Wherever a method is named below, the value is a machine-learned estimate of what it would give, not a calculation or measurement. Some random noise has been added.

For a system consisting of Nb at a site normally held by Ga and a single Au interstitial in adjacent positions in the β-Ga2O3 lattice, the estimated HSE06 neutral-pair binding energy is 1.4 eV.
Applied to the Y3Si5/Ge(001) heterointerface hosting a single Si atom replacing Ge (remark: an idealized interface), estimated r2SCAN gives the segregation energy (best interface site versus semiconductor bulk, negative values favour pile-up) as about 0.2 eV.
What does estimated HSE06 give for the defect-pair binding energy (all species neutral, positive for attraction) of a defect pair in cubic BN with one Al atom in place of a host B atom next to interstitial C? about 0.14 eV.
When the Cr(110)/TaN(001) (rock salt structure) interface after the addition of 1.2e15 atoms/cm² of F (remark: this method has passed no lab check, and failed one on pairs that react) is treated with estimated r2SCAN+rVV10, the relaxed work of separation (cost per unit area of detaching the film, with the impurity on the more favourable face) is 1.3 J/m2.
If you need the dopant segregation energy for one P atom in place of a host Ge atom at the buried interface of Ti3Au-covered Ge(110) (remark: an idealized interface), estimated r2SCAN gives -2.3 eV.
Estimated defect-pair binding energy for a defect pair in zinc-blende InP with the Bi_In substitutional defect next to Bi at a site normally held by In (remark: all defects neutral) (estimated HSE06): 0.5 eV.
Based on estimated HSE06, the neutral-pair binding energy (positive when the pair is more stable than its separate neutral parts) for a complex of an adsorbed Cu atom and substitutional Si on the W site at nearest-neighbour separation in monolayer WS2 is estimated at 2.1 eV.
If you need the interfacial segregation energy (energy at the preferred interface site, taking the semiconductor interior as zero) for an interstitial Ru atom at the interface of amorphous Al2Hf2O7 on Si(001) (remark: an idealized interface; a learned potential made the glass), estimated r2SCAN gives -0.5 eV.
Estimated pairing energy (isolated neutral defects minus neutral pair, positive if bound) for interstitial Co paired with a single Ta interstitial at nearest-neighbour distance in SiGe, ordered as zinc blende (the real alloy is random) (estimated HSE06): 1.2 eV.
Entry for substitutional Si on the Ge site where HfGe meets Ge(110) (remark: an idealized interface): estimated r2SCAN segregation energy per atom (most stable interface position minus a position inside the semiconductor) = -0.27 eV.
The estimated HSE06 prediction for the interstitial trapping energy of an extra Ag atom between lattice sites added to the SiV cluster in germanium (remark: all defects neutral) is 4.0 eV.
Estimated r2SCAN dopant segregation energy (positive if the dopant prefers the semiconductor interior to every interface site) for C substituting for Si at the plane of contact between PtIn2 (relaxed from COD 9009697) and Si(111) (remark: an idealized interface): about -0.7 eV.
As for a complex of Bi on the O sublattice and the Mn_i defect at nearest-neighbour separation in ZnO (P63mc), the binding energy (cost of moving the two defects far apart, all species neutral) with estimated HSE06 comes out at 2.0 eV.
As for H on the Sb sublattice directly beside the Nb_i defect in zinc-blende GaSb, the neutral-pair binding energy (positive when the pair is more stable than its separate neutral parts) with estimated HSE06 comes out at 2.0 eV.
Evaluating the neutral complex binding energy for zinc-blende GaSb with an interstitial Ag atom sitting right next to O occupying one Sb site with estimated HSE06 gives about 1.3 eV.
Checked the estimated r2SCAN segregation energy (final minus initial energy as the dopant leaves the semiconductor interior for the best interface site) for an extra Mn atom between lattice sites sitting between the amorphous HfO2 film and the Si3Ge(001) surface (remark: an idealized interface; a learned potential made the glass) and got 0.17 eV.
Going by estimated HSE06, the defect binding energy (pair and separate parts all uncharged, positive means bound) for one Ni atom in place of a host Si atom adjacent to La on the Si sublattice in Si (Fd-3m) should be 1.87 eV.
Estimated HSE06 | substitutional Fe on the Mo site next to Mg at a site normally held by Mo in monolayer MoS2 | neutral complex binding energy | 1.1 eV
